Y₂CoC (space group Cmcm) by ML-r2SCAN → magnetic moment 0.001 μ_B/atom
Zr₃PdAl₃Si₂ (space group P-62m) by ML-r2SCAN → unscreened Drude plasma frequency ħω_p 2.67 eV
YPtBi (space group P-62m) by ML-r2SCAN → Im ε_inter at ħω = 1.25 eV 23.0
MgScPbS4 (space group Imma) by ML-r2SCAN → spectral extent of optical hyperbolicity 0.224 eV
Ni₃Cu₂ (space group P-62m) by ML-r2SCAN → second-order elastic constant C13 123 GPa
RbPrGeSe₄ (space group R3) by ML-r2SCAN+rVV10 and r2SCAN → largest longitudinal piezoelectric voltage constant 73 mV m/N
GaP/AlAs₀.₃₁₂₅P₀.₄₃₇₅Sb₀.₂₅ heterojunction, (001) orientation, at the in-plane lattice constant of GaP by ML-HSE06 with spin–orbit coupling → estimated bandgap of AlAs₀.₃₁₂₅P₀.₄₃₇₅Sb₀.₂₅ 1.12 eV
Sr₃CdSe₄ (space group P-43m) by ML-r2SCAN → specific heat at constant volume at 298 K 0.282 kJ/(kg K)